Estimates, from a fitted model

For each compound: ML-estimated polycrystalline bulk modulus [GPa]; ML-estimated atomic volume Ω [Å³]; ML-estimated shear modulus G [GPa]; ML-estimated coefficient of thermal conductivity [W/(m K)]
HoO3Rh 200 11.3 84 4.55
B2Co 260 7.5 136 40.4
O7Os2Y2 200 12.0 85 4.35
I4O20Rb2W3 36 15.8 23.0 1.06
Sc2WS6 41 21 24.2 5.9
Mn2NSiY 130 14.1 85 6.0
In(BrO3)3 (P63) 24 15.5 14.6 1.71
Ge12V 79 19.5 46.3 9.1
Co6P4Zn 190 11.5 87 6.5
BiI21Rb6Te3 13 44 6.1 0.345
N2Te2O 19 19.8 12.2 2.11
Ge2Y (Cmcm, no. 63) 76 21 38.9 15.1
HoVH5CO7 62 9.7 27.1 1.63
GaO3Sc 200 11.0 88 11.5
GaH6Pr 44 10.1 32.2 2.67
Dy2SrAu2 60 27 17.5 15.5